# Values estimated by a neural network for known or invented materials (not simulated directly)

ScGa2Cu2Au in I-43m by ML-r2SCAN meta-GGA → plasma energy ħω_p 4.7 eV